CuNiPt2O6 in Cmmm by ML-r2SCAN+U => estimated hydrostatic deformation potential of the gap (dE_g/dlnV) -1.75 eV
SrCd3O4 in Pmmm, orthorhombic by ML-r²SCAN => ωLO,max at Γ 503 cm⁻¹
Ca2LaYAl2O8 in P3 by ML-r²SCAN => Young's modulus (Y) 176 GPa
Fr3AsSe4 in R3c, rhombohedral by ML-HSE => birefringence magnitude 0.019
Ba2HgSbN in P21/m, monoclinic by ML-r2SCAN+rVV10 => glass limit of κ_lat 0.396 W/m-K
SrMn(SO4)2 in I4/m, tetragonal by ML-r2SCAN+U => me*[001] 0.91 m₀
BaLu2Ge2O7F2 in P-1 by ML-r2SCAN shifted to the HSE06 gap => ideal solar cell efficiency for a 0.5 μm thick absorber with direct absorption only 0.0 %
PtNiS2 in R-3m by ML-r²SCAN => largest spin magnetic moment in an atom-centered sphere 0.69 μ_B